Within ML-r²SCAN with HSE06 band edges, a substitutional Ge impurity at the Sc site (GeSc) in ScPaTiO$_{6}$ (space group P$\bar{3}$1c) (in the growth regime where the defect forms most readily) (remark: further charges may be stable) is found to have a formation energy (E$_{F}$ = E$_{g}$/2) of -0.1 eV.

Sc$_{3}$Al$_{2}$ (space group P4$_{2}$/mnm) was studied in ML-r²SCAN, where its α$_{V}$/3 at room temperature equals 11 10⁻⁶/K.

Within ML-r²SCAN+rVV10 with HSE06 band edges, Fm-3m Al(100) on I41/a CaWO4(101), fit 4 (remark: this method failed a lab check) is found to have an n-type SBH of 1.1 eV.

amorphous Hf43Zn35Ti22 oxide was studied in ML-r²SCAN+rVV10 (remark: a learned potential made the glass), where its formation energy relative to the pure elements equals -3.1 eV per atom.